ML estimates (not first-principles results):

At the ML-DFT (r2SCAN) level, LiMg4Y5 [P4/mmm, tetragonal] shows a bulk-to-shear modulus ratio of 1.7.
At the ML-DFT (r2SCAN) level, Ir2Mn4Pd [R-3m, rhombohedral] shows a bulk-to-shear modulus ratio of 2.1.
At the ML-DFT (r2SCAN) level, Ba3CaO6W [R-3c, rhombohedral] shows a bulk-to-shear modulus ratio of 2.2.
At the ML-r2SCAN+rVV10 level, Bi2Ge3In2 [Pnnm, orthorhombic] shows a bulk-to-shear modulus ratio of 2.3.
At the ML-DFT (r2SCAN) level, Na6Sb2P4Se15 [C2/m] shows a bulk-to-shear modulus ratio of 1.9.
According to ML-DFT (r2SCAN), Li3Zn3Ga4Fe2 [Pmc21] has a bulk-to-shear modulus ratio of 1.6.
At the ML-DFT (r2SCAN) level, Au11Ba12Sb3 [Amm2, orthorhombic] shows a bulk-to-shear modulus ratio of 2.4.
At the ML-DFT (r2SCAN) level, Au2CaSnSr4 [R-3m, rhombohedral] shows a bulk-to-shear modulus ratio of 1.9.
At the ML-DFT (r2SCAN) level, AsAu2Ti3 [P-3m1, trigonal] shows a bulk-to-shear modulus ratio of 3.2.
At the ML-r2SCAN+rVV10 level, Mn4PSe5 [C2/m, monoclinic] shows a bulk-to-shear modulus ratio of 1.8.
At the ML-DFT (r2SCAN) level, Ag2Cu [P-62m, hexagonal] shows a bulk-to-shear modulus ratio of 3.5.
According to ML-DFT (r2SCAN), Co2LaMg2 [P4/nmm, tetragonal] has a bulk-to-shear modulus ratio of 2.3.